At the ML-r2SCAN+rVV10 level, the (101) Al2Zn3Te6 surface (No. 5) shows an ionization potential (IP) of 5.48 eV.
According to ML-DFT (r2SCAN), the (211) GaZn2CuTe4 surface (No. 82) has an ionization potential (IP) of 5.03 eV.
According to ML-DFT (r2SCAN), the (121) PoCa2O4 surface (No. 74) has an ionization potential (IP) of 4.38 eV.
According to ML-r2SCAN+rVV10, the (0001) facet of YCl2 (yttrium dichloride) (No. 194) has an ionization potential (IP) of 4.38 eV.
According to ML-DFT (r2SCAN), the (116) Zn2SiNa2S surface (No. 119) has an ionization potential (IP) of 3.39 eV.
According to ML-r2SCAN+rVV10, the (10-1) C6H11N3O3 surface (No. 4) has an ionization potential (IP) of 5.78 eV.
According to ML-DFT (r2SCAN), the (100) WCa2O4 surface (No. 227) has an ionization potential (IP) of 3.07 eV.
At the ML-DFT (r2SCAN) level, the (210) Tl2Ge2Se5 surface (No. 15) shows an ionization potential (IP) of 5.64 eV.
At the ML-r2SCAN+rVV10 level, the (101) facet of HfO2 (hafnium oxide) (No. 141) shows an ionization potential (IP) of 7.52 eV.
According to ML-DFT (r2SCAN), the (12-1) AuCuSe2S2 surface (No. 11) has an ionization potential (IP) of 5.38 eV.
At the ML-DFT (r2SCAN) level, the (110) ZnTlKSiSe4 surface (No. 23) shows an ionization potential (IP) of 4.36 eV.
According to ML-r2SCAN+rVV10, the (121) Cd2SiTe4 surface (No. 82) has an ionization potential (IP) of 5.39 eV.
According to ML-r2SCAN+rVV10, the (001) facet of CuCrSe2 (copper chromium diselenide) (No. 12) has an ionization potential (IP) of 5.04 eV.
At the ML-DFT (r2SCAN) level, the (010) BiAg3Sb2O6 surface (No. 2) shows an ionization potential (IP) of 5.18 eV.
At the ML-r2SCAN+rVV10 level, the (01-15) AlGeSe surface (No. 166) shows an ionization potential (IP) of 5.07 eV.
According to ML-r2SCAN+rVV10, the (010) surface of Zn2PbGeN4 (Pc) has an ionization potential (IP) of 5.45 eV.